Compound & Theory & Remark & E$_{v}$(β-AlIn$_{0.25}$Ga$_{0.75}$O$_{3}$) - E$_{v}$(β-Al$_{1.5}$Ga$_{0.5}$O$_{3}$) [eV] \\
\hline
β-AlIn$_{x}$Ga$_{1-x}$O$_{3}$ (x = 0.25)/β-(Al$_{x}$Ga$_{1-x}$)$_{2}$O$_{3}$ (x = 0.75) heterojunction on a (001) β-Al$_{1.5}$Ga$_{0.5}$O$_{3}$ substrate & an ML model of a dielectric-dependent hybrid with spin–orbit coupling & this method failed a lab check & 0.25 \\